non-crystalline (In₂O₃)₀.₂₈₈(HfO₂)₀.₅₆₁(Ga₂O₃)₀.₁₅₁ | ML-r2SCAN+rVV10 (remark: a learned potential made the glass) | formation energy -2.63 eV/atom
non-crystalline (P₂O₅)₀.₅₁₅(TiO₂)₀.₄₀₉(SiO₂)₀.₀₇₆ | ML-r2SCAN+rVV10 (remark: a learned potential made the glass) | formation energy -2.58 eV/atom